Al<sub>3</sub>AgMg<sub>2</sub> (P6<sub>3</sub>/mmc) was studied in ML-r2SCAN meta-GGA, where its ħω_p equals 5.58 eV.
an In<sub>0.1875</sub>Ga<sub>0.8125</sub>P/GaP<sub>0.875</sub>Sb<sub>0.125</sub> heterostructure on In<sub>0.625</sub>Ga<sub>0.375</sub>P(001) was studied in ML-HSE06 with spin–orbit coupling (remark: this method failed a lab check), where its valence band offset of In<sub>0.1875</sub>Ga<sub>0.8125</sub>P with respect to GaP<sub>0.875</sub>Sb<sub>0.125</sub> equals -0.27 eV.
MoFe<sub>2</sub>O<sub>6</sub> (P-1) was studied in ML-r2SCAN+U+rVV10, where its heat of formation equals -1.72 eV atom⁻¹.
Within ML-r2SCAN meta-GGA, the (10-1) surface of Hf6C5N (C2/m) is found to have a WF of 3.52 eV.
Within ML-r2SCAN meta-GGA, BiZnCl4 (I-42d) is found to have an estimated band gap of 1.80 eV.
Within ML-r2SCAN+rVV10, the (10-1) face of In<sub>3</sub>LaS<sub>6</sub> (P2<sub>1</sub>/m) is found to have an ionisation energy of 6.23 eV.
a cubic TmTl(111)/InSe(0001) [P-6m2] Schottky contact, fit 2 was studied in ML-r2SCAN+rVV10 with HSE06 band edges (remark: this method failed a lab check; 4f levels left out), where its φ<sub>Bn</sub> equals 0.71 eV.
Within ML-r2SCAN meta-GGA, TiCa<sub>7</sub>Te<sub>3</sub>O<sub>18</sub> (P-1) is found to have a heat of formation of -2.55 eV atom⁻¹.